Machine-learning estimates, not calculations

Q: What does ML-predicted r2SCAN+rVV10 give for Cmce CoGe2(111) deposited on Fd-3m SrPd2(100)?
A: The work of separation W_sep is 2.48 J/m^2.

Q: What does ML-predicted r2SCAN+rVV10 give for Fm-3m HgPo(100) deposited on I4/mcm TlInTe2(110) (remark: this method failed a lab check: work of separation)?
A: The work of separation W_sep is 0.6 J/m^2.

Q: What does ML-predicted r2SCAN+rVV10 give for Fm-3m PbSe(111) deposited on P2_1/c Ba2Bi2O5(10-1)?
A: The work of separation W_sep is 0.71 J/m^2.

Task: estimate the ML-predicted r2SCAN+rVV10 result for Fm-3m PbSe(110) on P21/c SrNb2O6(010).
Answer: work of separation W_sep 0.57 J/m^2

Task: estimate the ML-predicted r2SCAN+rVV10 result for Amm2 KNbO3(100) deposited on Pm-3m SrTiO3(100).
Answer: work of separation W_sep 1.11 J/m^2

Task: estimate the ML-predicted r2SCAN+rVV10 result for Fm-3m NbN(100) deposited on I-4 ZnAl2Se4(100) (remark: this method failed a lab check: work of separation).
Answer: work of separation W_sep 0.61 J/m^2

Task: estimate the ML-predicted r2SCAN+rVV10 result for Pm-3m YbHg(110) on P63/mmc Hf(10-11).
Answer: work of separation W_sep 2.55 J/m^2

Q: What does ML-predicted r2SCAN+rVV10 give for I4/mmm La2BiO2(103) deposited on Im-3m Na(110)?
A: The work of separation W_sep is 0.66 J/m^2.

Task: estimate the ML-predicted r2SCAN+rVV10 result for R3c BiFeO3(11-20) deposited on F-43m AlSb(110).
Answer: work of separation W_sep 1.73 J/m^2

Task: estimate the ML-predicted r2SCAN+rVV10 result for Fm-3m ZrB12(100) deposited on P-3m1 BaMg2As2(0001) (remark: this method failed a lab check: work of separation).
Answer: work of separation W_sep 1.76 J/m^2

Q: What does ML-predicted r2SCAN+rVV10 give for R-3m Bi(01-12) deposited on P6/mmm SrAg5(0001)?
A: The work of separation W_sep is 1.37 J/m^2.

Q: What does ML-predicted r2SCAN+rVV10 give for Fm-3m Co2FeAl(111) deposited on Pnnm Ti2Se(010)?
A: The work of separation W_sep is 4.07 J/m^2.

Q: What does ML-predicted r2SCAN+rVV10 give for NiGe(111) covered by Ag(001) (remark: this method has passed no lab check, and failed one on pairs that react)?
A: The work of separation W_sep is 1.95 J/m^2.

Q: What does ML-predicted r2SCAN+rVV10 give for R-3m AgScO2(0001) deposited on Pnma BeAl2O4(100)?
A: The work of separation W_sep is 1.88 J/m^2.

Task: estimate the ML-predicted r2SCAN+rVV10 result for Fm-3m HoAs(100) on C2/m CuAl(10-1).
Answer: work of separation W_sep 1.66 J/m^2

Task: estimate the ML-predicted r2SCAN+rVV10 result for Pm-3m NbIr3(100) deposited on I4/m Ga2Te5(101) (remark: this method failed a lab check: work of separation).
Answer: work of separation W_sep 3.17 J/m^2